Approximate values: calculated results with some random noise added.

What does approximate hybrid DFT (HSE06) give for the energy of the highest saddle point for an impurity jump of migration of the Ti(Ga)–V(Ga) pair in Ga₂O₃ (C2/m, monoclinic, β-phase, charge state -2)? 2.4 eV.
Approximate DFT (r2SCAN) metastable ε(0/-1) − Ev for the Sr(Hf)–Sr(Hf) complex in ordered Hf₀.₅Zr₀.₅O₂ (Pc, monoclinic, ordered alloy) (remark: the host may rearrange around Sr_Hf–Sr_Hf(0)): about 0.48 eV.
The relative energy (Si site in the 3rd Si atomic layer vs. main interface site) for antimony substituted for germanium or silicon at the interface of Si₀.₅Ge₀.₅ grown on Si(111) (1.95×10¹⁴ atoms/cm²) (remark: the alloy is an ordered stand-in), according to approximate DFT (r2SCAN), is 0.05 eV.
[approximate hybrid DFT (HSE06)] The binding energy Eb for neutral pair from neutral constituents (isolated defects minus complex) for the N(O)–Al(Si) complex in alpha-quartz SiO₂ (P3₂21, trigonal) is about 1.15 eV.
For In on Zn's site next to S on O's site in wurtzite ZnO (P63mc), the binding energy Eb for neutral pair from neutral constituents (isolated defects minus complex) at the approximate hybrid DFT (HSE06) level of theory is about -0.2 eV.
Note on Zr₂InN(0001) [P6₃/mmc] deposited on CaTe(100) [Fm3̄m] (remark: this method failed a lab check: a barrier's change between two metals on one substrate): hole barrier height with approximate r²SCAN+rVV10 with HSE06 band edges is about 1.72 eV.
In this work, the interfacial segregation energy relative to bulk In₀.₅Ga₀.₅As for Sn replacing Ga or In at the interface of In₀.₅Ga₀.₅As grown on InP(001) (1.43×10¹⁴ atoms/cm²) at the approximate hybrid DFT (HSE06) level is 0.01 eV.
The approximate DFT (r2SCAN) number for the lowest energy found relative to the nearest-neighbour configuration for defects 4.57 Å apart in charge state -3 of F on O's site next to a vacancy of Ti in rutile TiO2 (P42/mnm) (remark: sensitive to the host's soft mode; F_O–v_Ti can rearrange into a lower defect) is about 0.43 eV.
